A fitted model's guesses for real and hypothetical materials.

* Si0.125Ge0.875/Si0.34375Ge0.65625 on GaAs0.25P0.75(110): ML-HSE06+SOC (remark: this method failed a lab check) band offset VBM(Si0.125Ge0.875) − VBM(Si0.34375Ge0.65625) 0.23 eV
* In0.125Ga0.875As0.1875Sb0.8125/In0.375Al0.625As0.375Sb0.625 interface grown on GaSb(001): ML-HSE06+SOC (remark: this method failed a lab check) band offset VBM(In0.125Ga0.875As0.1875Sb0.8125) − VBM(In0.375Al0.625As0.375Sb0.625) 0.38 eV
* In0.25Al0.125Ga0.625N/GaN interface grown on Al0.125Ga0.875N(0001): ML-HSE06+SOC (remark: this method failed a lab check) band offset VBM(In0.25Al0.125Ga0.625N) − VBM(GaN) 0.21 eV
* InxGa1−xSb (x = 0.625)/In0.4375Al0.4375Ga0.125Sb interface grown on InP(001): ML-HSE06+SOC (remark: this method failed a lab check) band offset VBM(In0.625Ga0.375Sb) − VBM(In0.4375Al0.4375Ga0.125Sb) 0.26 eV
* In0.6875Ga0.3125As/Al0.0625Ga0.9375As0.125P0.875 on AlSb(001): ML-HSE06+SOC (remark: this method failed a lab check) band offset VBM(In0.6875Ga0.3125As) − VBM(Al0.0625Ga0.9375As0.125P0.875) -0.07 eV
* GaAs0.5625P0.4375/In0.1875Al0.625Ga0.1875P on Ge(001): ML-HSE06+SOC (remark: this method failed a lab check) band offset VBM(GaAs0.5625P0.4375) − VBM(In0.1875Al0.625Ga0.1875P) 0.60 eV
* In0.9375Ga0.0625As0.25P0.75/GaAs0.0625Sb0.9375 on InP(001): ML-HSE06+SOC (remark: this method failed a lab check) band offset VBM(In0.9375Ga0.0625As0.25P0.75) − VBM(GaAs0.0625Sb0.9375) -1.07 eV
* InxGa1−xAs (x = 0.75)/InAs1−xPx (x = 0.875) interface grown on In0.3125Al0.6875As(001): ML-HSE06+SOC (remark: this method failed a lab check) band offset VBM(In0.75Ga0.25As) − VBM(InAs0.125P0.875) 0.44 eV
* Si0.34375Ge0.65625/AlP on Si(001): ML-HSE06+SOC (remark: this method failed a lab check) band offset VBM(Si0.34375Ge0.65625) − VBM(AlP) 1.47 eV
* Hg0.375Cd0.4375Mg0.1875S0.5625Se0.25Te0.1875/In0.625Al0.375As0.75P0.25 interface grown on InP(001): ML-HSE06+SOC (remark: this method failed a lab check) band offset VBM(Hg0.375Cd0.4375Mg0.1875S0.5625Se0.25Te0.1875) − VBM(In0.625Al0.375As0.75P0.25) -0.30 eV
* InxGa1−xP (x = 0.625)/InAs1−xPx (x = 0.8125) interface grown on In0.25Ga0.75As(001): ML-HSE06+SOC (remark: this method failed a lab check) band offset VBM(In0.625Ga0.375P) − VBM(InAs0.1875P0.8125) -0.19 eV
* Si0.75Ge0.125Sn0.125/Si1−xGex (x = 0.875) interface grown on Si0.34375Ge0.65625(001): ML-HSE06+SOC (remark: this method failed a lab check) band offset VBM(Si0.75Ge0.125Sn0.125) − VBM(Si0.125Ge0.875) -0.31 eV
* AlSb/AlxGa1−xSb (x = 0.3125) interface grown on InAs(001): ML-HSE06+SOC (remark: this method failed a lab check) band offset VBM(AlSb) − VBM(Al0.3125Ga0.6875Sb) -0.31 eV
* In0.0625Al0.9375N/ZnO on GaN(10−10): ML-HSE06+SOC (remark: this method failed a lab check) band offset VBM(In0.0625Al0.9375N) − VBM(ZnO) -0.58 eV
* Ge1−xSnx (x = 0.125)/Si1−xGex (x = 0.09375) interface grown on Si(110): ML-HSE06+SOC (remark: this method failed a lab check) band offset VBM(Ge0.875Sn0.125) − VBM(Si0.90625Ge0.09375) 1.25 eV
* In0.3125Ga0.6875As0.75Sb0.25/InxGa1−xAs (x = 0.375) interface grown on InP(001): ML-HSE06+SOC (remark: this method failed a lab check) band offset VBM(In0.3125Ga0.6875As0.75Sb0.25) − VBM(In0.375Ga0.625As) 0.22 eV
* Al0.375Ga0.625As0.75P0.25/Al0.25Ga0.75As0.5625Sb0.4375 interface grown on GaAs(001): ML-HSE06+SOC (remark: this method failed a lab check) band offset VBM(Al0.375Ga0.625As0.75P0.25) − VBM(Al0.25Ga0.75As0.5625Sb0.4375) -0.79 eV
* In0.5625Al0.125Ga0.3125As/Cd0.375Mg0.625S0.3125Se0.6875 on GaAs(110): ML-HSE06+SOC (remark: this method failed a lab check) band offset VBM(In0.5625Al0.125Ga0.3125As) − VBM(Cd0.375Mg0.625S0.3125Se0.6875) 1.58 eV
* GaAs1−xPx (x = 0.625)/Al0.5625Ga0.4375As0.4375P0.5625 interface grown on GaP(110): ML-HSE06+SOC (remark: this method failed a lab check) band offset VBM(GaAs0.375P0.625) − VBM(Al0.5625Ga0.4375As0.4375P0.5625) 0.28 eV
* Si0.4375Ge0.5Sn0.0625/In0.375Ga0.625P on GaAs(001): ML-HSE06+SOC (remark: this method failed a lab check) band offset VBM(Si0.4375Ge0.5Sn0.0625) − VBM(In0.375Ga0.625P) 0.69 eV
* ZnxMg1−xSe (x = 0.375)/In0.5Al0.5As0.375P0.625 interface grown on InP(001): ML-HSE06+SOC (remark: this method failed a lab check) band offset VBM(Zn0.375Mg0.625Se) − VBM(In0.5Al0.5As0.375P0.625) -1.02 eV
* Al0.5Ga0.5P/AlAs on GaAs(110): ML-HSE06+SOC (remark: this method failed a lab check) band offset VBM(Al0.5Ga0.5P) − VBM(AlAs) -0.06 eV
* In0.0625Al0.5Ga0.4375As/Hg0.3125Cd0.1875Mg0.5S0.3125Se0.6875 interface grown on GaAs(001): ML-HSE06+SOC (remark: this method failed a lab check) band offset VBM(In0.0625Al0.5Ga0.4375As) − VBM(Hg0.3125Cd0.1875Mg0.5S0.3125Se0.6875) 0.78 eV
* In0.9375Ga0.0625As/In0.5Al0.5As0.4375Sb0.5625 on GaSb(001): ML-HSE06+SOC (remark: this method failed a lab check) band offset VBM(In0.9375Ga0.0625As) − VBM(In0.5Al0.5As0.4375Sb0.5625) -0.16 eV
* Al0.8125Ga0.1875As0.875P0.125/InxAl1−xAs (x = 0.5625) interface grown on GaAs(001): ML-HSE06+SOC (remark: this method failed a lab check) band offset VBM(Al0.8125Ga0.1875As0.875P0.125) − VBM(In0.5625Al0.4375As) -0.45 eV
* AlxGa1−xAs (x = 0.75)/In0.1875Al0.0625Ga0.75As0.625P0.375 interface grown on GaAs(001): ML-HSE06+SOC (remark: this method failed a lab check) band offset VBM(Al0.75Ga0.25As) − VBM(In0.1875Al0.0625Ga0.75As0.625P0.375) -0.26 eV
* InxGa1−xP (x = 0.0625)/In0.0625Al0.9375As0.5P0.5 interface grown on GaAs(110): ML-HSE06+SOC (remark: this method failed a lab check) band offset VBM(In0.0625Ga0.9375P) − VBM(In0.0625Al0.9375As0.5P0.5) 0.36 eV
* HgxZn1−xSe (x = 0.0625)/Si1−xGex (x = 0.90625) interface grown on GaAs(001): ML-HSE06+SOC (remark: this method failed a lab check) band offset VBM(Hg0.0625Zn0.9375Se) − VBM(Si0.09375Ge0.90625) -1.30 eV
* Si1−xGex (x = 0.53125)/HgxMg1−xS (x = 0.125) interface grown on GaAs(001): ML-HSE06+SOC (remark: this method failed a lab check) band offset VBM(Si0.46875Ge0.53125) − VBM(Hg0.125Mg0.875S) 2.20 eV
* InxGa1−xAs (x = 0.5625)/InP interface grown on InAs0.8125Sb0.1875(001): ML-HSE06+SOC (remark: this method failed a lab check) band offset VBM(In0.5625Ga0.4375As) − VBM(InP) 0.36 eV
* In0.375Al0.0625Ga0.5625As/InxAl1−xAs (x = 0.875) interface grown on GaP(001): ML-HSE06+SOC (remark: this method failed a lab check) band offset VBM(In0.375Al0.0625Ga0.5625As) − VBM(In0.875Al0.125As) -0.10 eV
* InxGa1−xAs (x = 0.6875)/In0.1875Al0.0625Ga0.75As0.5Sb0.5 interface grown on InP(001): ML-HSE06+SOC (remark: this method failed a lab check) band offset VBM(In0.6875Ga0.3125As) − VBM(In0.1875Al0.0625Ga0.75As0.5Sb0.5) -0.37 eV